# Values estimated by a neural network for possibly hypothetical materials

Compound  Space group  Functional  Remark  Result
MnCr4O8  C2/m  ML-r2SCAN+U  -  electron effective mass 5.2 m_e
amorphous Al75Sc25 oxynitride with 35% N  -  ML-r2SCAN with HSE06's shift  a learned potential made the glass; this method failed a lab check  predicted band gap energy by the Tauc method 4.40 eV